# A fitted model's guesses for possibly hypothetical materials (not first-principles results)

Calculations on the (110) surface of Pr₃CAg in Pm3̄m, #221 with ML-r²SCAN+rVV10 yield a vacuum work function of 2.53 eV.

Calculations on aluminum vacancy (V_Al) diffusion in Al₄N₃As in P4̄3m, #215 (ion charge: 3, path: the easiest) with ML-HSE06 on a learned potential's paths yield a migration barrier of 2.11 eV.

Calculations on Zr₁₀V₃Cr₃SN₁₃ in P6₃/mmc, #194 with ML-r2SCAN meta-GGA yield a shear modulus μ of 146 GPa.

With ML-r²SCAN+rVV10, we obtain for K3TlS3 in C2/m (at 300 K) a lattice contribution to thermal conductivity in the isotopically pure limit of 0.62 W/mK.

With ML-r2SCAN meta-GGA, we obtain for Mn₈Al₂NiIr in P3̄m1, #164 a predicted energy band gap of 0.00 eV.

Calculations on SrHfO₃(001) with a Cd(0001) overlayer with ML-r²SCAN+rVV10 (remark: this method failed a lab check) yield a separation work of 0.68 J/m2.

Calculations on the Si(111)–TiP interface with ML-r2SCAN meta-GGA yield an interface energy E_int of 1.38 J/m2.

Calculations on K₄Si₂S₆ in P2₁/c, #14 with ML-HSE06 hybrid DFT yield a predicted energy band gap of 4.21 eV.

Calculations on the (111) surface of Cu2Ge3O8 in C2/m with ML-r²SCAN+U yield an E_surf of 0.92 J/m2.

Calculations on a B_P center in Zn₂GeSiP₄ in I4̄, #82 with ML-HSE06 hybrid DFT (remark: further charges may be stable) yield an acceptor ionization energy (0/-) of 0.44 eV.

Calculations on an YGe(001) [Cmcm]/ZnSe(110) [F4̄3m] stack with ML-r²SCAN+rVV10 (remark: this method failed a lab check) yield an ideal work of separation (W_sep) of 1.06 J/m2.

Calculations on the (0001) surface of SrZnOSe in R3m, #160 with ML-r2SCAN meta-GGA yield an ionization potential of 5.08 eV.

With ML-r2SCAN meta-GGA, we obtain for Ba2VHP4O14 in Cc a shear modulus μ of 34.4 GPa.

With ML-r²SCAN+rVV10, we obtain for the (100) surface of SrSnS₂ in Fd3̄m, #227 an E_surf of 0.40 J/m2.

Calculations on ScY₁₂ in I4/mmm, #139 with ML-r2SCAN meta-GGA yield a predicted energy band gap of 0.00 eV.

With ML-r²SCAN+rVV10, we obtain for a-Ge-Sn-O (cation ratio Ge:Sn = 50:50) (remark: a learned potential made the glass) a Young's modulus of elasticity of 86 GPa.

With ML-r²SCAN+rVV10, we obtain for the (100) surface of As₂S₇ in P2₁/c, #14 an E_surf of 0.15 J/m2.

Calculations on the (101) surface of BeGa2Se4 in I-42m (from the bulk band edges) with ML-r²SCAN+rVV10 yield an ionization potential of 6.21 eV.

With ML-r2SCAN meta-GGA, we obtain for Sr2PdZn in Amm2 a resistivity ρ at 300 K of 19.3 μΩ cm.

With ML-r2SCAN meta-GGA, we obtain for the a-SiO₂/a-HfO₂ interface with Lu–Mo oxide interlayer (cation ratio 75:25) (remark: a learned potential made the glass; this method failed a lab check; the HfO2 is largely crystalline) a Vth shift of -0.153 V.

Calculations on the (103) surface of W₈ReAl₂Sn₆ in I4mm, #107 with ML-RPBE yield a DFT-RPBE adsorption energy E_ads of H of -0.68 eV.

Calculations on CuAuCrO₅ in P31m, #157 with ML-r²SCAN+U and HSE06 yield an ε(0) of 10.2.

With ML-HSE06 hybrid DFT, we obtain for Ti₂₂H₂₀BeN₆O₁₀ in P1̄, #2 a predicted energy band gap of 0.00 eV.

With ML-r2SCAN meta-GGA, we obtain for CsAlO2 in R-3c a hole eff. mass of 3.6 m_e.